Neural-network predictions for known or invented materials:

Within ML-r2SCAN+rVV10, BaLaAuSe₃ (space group Cmcm, No. 63) is found to have a m_h of 0.79 mₑ.
Within ML-DFT-r2SCAN, Sr6ScGa3N8 (space group P2221) is found to have a high-frequency dielectric constant ε_∞ (r2SCAN) of 5.64.
Within ML-BEEF-vdW, on RPBE's structures, a Pt₈As(301) slab (space group I4/mmm, No. 139) is found to have a BEEF-vdW oxygen adsorption energy E_ads of 1.21 eV.
a-(Y₂O₃)₀.₄₄₆(Al₂O₃)₀.₁₈₇(Ta₂O₅)₀.₁₅₂(HfO₂)₀.₂₁₄ was studied in ML-r2SCAN+rVV10 (remark: a learned potential made the glass), where its modulus of elasticity in tension equals 122 GPa.
MgZn₆Ga₃Pt₅ (space group P2₁2₁2, No. 18) was studied in ML-r2SCAN, quasi-harmonic to first order, where its r²SCAN orientation-averaged coefficient of linear thermal expansion at 300 K equals 13.1 ×10⁻⁶ K⁻¹.
the largely disordered BeHf/amorphous HfSiO₄ interface, with 7 O/nm² at the interface was studied in ML-DFT-r2SCAN (remark: a learned potential made the glass; this method failed a lab check), where its EWF equals 3.78 eV.
the Pb(001)/anti-CdI2-structured Nb₂C(01−11) interface was studied in ML-r2SCAN+rVV10 (remark: this method failed a lab check), where its work of interfacial separation per unit area equals 1.84 J m-2.
Rb₃PaS₈ (space group P-1, No. 2) was studied in ML-r2SCAN+rVV10, where its predicted energy gap equals 1.59 eV.